Values estimated by a neural network for real and hypothetical materials (not first-principles results):

ML-DFT (r2SCAN) run on YRe2SiC in Cmcm, (001) surface finished: electron work function = 3.44 eV
ML-DFT (r2SCAN) run on Mg₂₃PtN₁₆ (magnesium platinum nitride) in #1 finished: rigidity modulus = 67 GPa
ML-DFT (r2SCAN) run on GaCu₃Bi₃Cl₁₅ (gallium copper bismuth chloride) in #3 finished: K0 = 12.9 GPa
ML-DFT (r2SCAN) run on Rb₅Ca₃Sn₂H₁₁ (rubidium calcium tin hydride) in #227 finished: high-frequency dielectric constant ε∞ = 4.01
ML-DFT (r2SCAN) run on Na₂GdClO₆ in #14 finished: estimated band gap = 3.55 eV
ML-hybrid DFT (HSE06) run on Ge₂HgSiTe₄ in #121, vacant germanium site (VGe) (remark: further charges may be stable) finished: (0/−1) acceptor level above the valence band = 0.04 eV
ML-DFT (r2SCAN) run on BeNb deposited on a-Al₂O₃, with 7 interfacial O atoms per nm² (remark: a learned potential made the glass; this method failed a lab check) finished: effective work function (EWF) = 4.23 eV
ML-r²SCAN with HSE06 band edges run on PtSi–N-terminated diamond(001) interface (remark: this method failed a lab check) finished: n-type SBH = 3.27 eV
ML-r²SCAN+rVV10 run on MnIn₃Al₈Sb₁₂ (manganese indium aluminum antimonide) in #2 finished: estimated band gap = 0.00 eV
ML-r²SCAN+rVV10 run on CsNaBeBr2Cl2 in P21/m finished: me* = 0.39 mₑ
ML-r²SCAN with hybrid band edges run on a-Hf₀.₅Pt₀.₅O₁.₂₂N₀.₅₂/SiGe interface (remark: a learned potential made the glass; this method failed a lab check) finished: conduction band offset (Hf₀.₅Pt₀.₅O₁.₂₂N₀.₅₂ relative to SiGe) = 0.80 eV
ML-r²SCAN+rVV10 run on P4/mmm MnPt(101) on R-3m PtCoO2(01-12) (remark: this method failed a lab check) finished: separation work = 2.74 J/m2
ML-DFT (r2SCAN) run on Y₅Sn₃–GaN(10-10) interface finished: specific interfacial energy = 0.04 J/m2
ML-r²SCAN+U run on Mo₂Re₂O₁₃ (molybdenum rhenium oxide) in #36 finished: K0 = 28.6 GPa
ML-hybrid DFT (HSE06) run on PZT 40/60 in #35 finished: high-frequency dielectric constant ε∞ = 5.55
ML-hybrid DFT (HSE06) run on BaPdO3 in C2/m finished: estimated band gap = 2.86 eV